Compound  Theory  Remark  Work of separation [J/m²]
interface between Sn (100) and NbN (110) (rock salt structure)  ML-r2SCAN+rVV10  this method failed a lab check  2.03
interface between Pt (001) and TiO$_2$ (110) (rutile structure)  ML-r2SCAN+rVV10  this method failed a lab check  1.15
interface between Ni (111) and Ta-terminated Ta$_2$B (001) (CuAl2 structure)  ML-r2SCAN+rVV10  this method failed a lab check  5.38
interface between CoAl (110) and In$_2$O$_3$ (01$\bar{1}$2) (corundum structure)  ML-r2SCAN+rVV10  this method failed a lab check  2.19
interface between Cd (0001) and MgGa$_2$O$_4$ (001) (spinel structure)  ML-r2SCAN+rVV10  this method failed a lab check  0.52
interface between Co (0001) and SrMoO$_3$ (110) (cubic perovskite structure)  ML-r2SCAN+rVV10  this method failed a lab check  2.08
interface between Ni (001) and MgWO$_4$ ($\bar{1}$11) (wolframite structure)  ML-r2SCAN+rVV10  this method failed a lab check  1.29
interface between Pb (001) and NaF (001) (rock salt structure)  ML-r2SCAN+rVV10  this method failed a lab check  0.22
AgMg(110) on TaSi2(11−21) (C40 structure)  ML-r2SCAN+rVV10  this method failed a lab check  2.18
interface between Pb (001) and Ta$_2$Si (112) (CuAl2 structure)  ML-r2SCAN+rVV10  this method failed a lab check  1.87
interface between Co (0001) and HfN (110) (rock salt structure)  ML-r2SCAN+rVV10  this method failed a lab check  3.69
interface between Ni (111) and MgCO$_3$ (10$\bar{1}$4) (calcite structure)  ML-r2SCAN+rVV10  this method failed a lab check  0.63
CuPd(110) on Si-ended Ti3SiC2(0001) (312 MAX structure)  ML-r2SCAN+rVV10  this method failed a lab check  3.86
AgMg(110) on BaO-ended BaTiO3(001) (cubic perovskite structure)  ML-r2SCAN+rVV10  this method failed a lab check  0.64
interface between RuAl (110) and Al-terminated V$_2$AlC (0001) (211 MAX structure)  ML-r2SCAN+rVV10  this method failed a lab check  4.18
interface between Na (110) and TiO$_2$ (101) (anatase structure)  ML-r2SCAN+rVV10  this method failed a lab check  1.12
interface between CuPd (110) and Cu$_2$O (111) (cuprite structure)  ML-r2SCAN+rVV10  this method failed a lab check  2.15
interface between TiAl (101) and WO$_3$ (010) (monoclinic tungsten trioxide structure)  ML-r2SCAN+rVV10  this method failed a lab check  2.30
interface between W (110) and NbC (001) (rock salt structure)  ML-r2SCAN+rVV10  this method failed a lab check  3.98
interface between CuPd (110) and WSi-terminated W$_5$Si$_3$ (110) (W5Si3 structure)  ML-r2SCAN+rVV10  this method failed a lab check  4.30
interface between CuZn (110) and Al$_2$SiO$_5$ (101) (andalusite structure)  ML-r2SCAN+rVV10  this method failed a lab check  0.63
interface between La (001) and SrMoO$_4$ (112) (scheelite structure)  ML-r2SCAN+rVV10  this method failed a lab check  1.76
interface between Ni (001) and TiSi$_2$ (001) (C54 structure)  ML-r2SCAN+rVV10  this method failed a lab check  4.73
interface between Au (111) and LiNbO$_3$ (11$\bar{2}$0) (lithium niobate structure)  ML-r2SCAN+rVV10  this method failed a lab check  0.59
Zn(0001) on La2SiO5(−101) (X1 oxyorthosilicate structure)  ML-r2SCAN+rVV10  this method failed a lab check  0.70
In(101) on RuO2(101) (rutile structure)  ML-r2SCAN+rVV10  this method failed a lab check  1.65
interface between W (110) and La$_2$O$_3$ (0001) (A-type sesquioxide structure)  ML-r2SCAN+rVV10  this method failed a lab check  1.62
interface between Fe (110) and ReB$_2$ (10$\bar{1}$0) (rhenium diboride structure)  ML-r2SCAN+rVV10  this method failed a lab check  5.10
interface between Ir (001) and TaSi$_2$ (0001) (C40 structure)  ML-r2SCAN+rVV10  this method failed a lab check  5.93
interface between Fe (110) and TiSi (001) (FeB structure)  ML-r2SCAN+rVV10  this method failed a lab check  3.73
interface between Nb (110) and PtSi (011) (MnP structure)  ML-r2SCAN+rVV10  this method failed a lab check  3.72
interface between Ca (111) and Al$_2$O$_3$ (11$\bar{2}$0) (corundum structure)  ML-r2SCAN+rVV10  this method failed a lab check  1.57